Estimates for ideal, clean interfaces

crystal & functional & remark & W$_{sep}$ [J/m2] \\
\hline
Mg(10$\bar{1}$0)/PrMg$_{2}$(100) & ML-predicted r²SCAN+rVV10 & - & 1.56 \\
P63mc MoN(10-10) on Pa-3 RuS2(100) & ML-predicted r²SCAN+rVV10 & this method failed a lab check: work of separation & 1.81 \\
Pd$_{7}$Se$_{4}$(010)/Mo$_{2}$C(010) & ML-predicted r²SCAN+rVV10 & - & 3.56 \\
R-3c Al2O3(01-12) on Fm-3m Ar(110) & ML-predicted r²SCAN+rVV10 & - & 0.16 \\
tetragonal YSi$_{2}$(103)/Ag$_{3}$Sn(001) & ML-predicted r²SCAN+rVV10 & - & 1.33 \\
interface between TiN(001) and YPO$_{4}$(100) (zircon type) & ML-predicted r²SCAN+rVV10 & this method failed a lab check: a work of adhesion's change between two substrates & 0.82 \\
P-31c Ti3O(10-10) on Im-3m Li(100) & ML-predicted r²SCAN+rVV10 & - & 1.9 \\
P-3m1 SnSe2(0001) on Fm-3m LiBr(100) & ML-predicted r²SCAN+rVV10 & - & 0.19 \\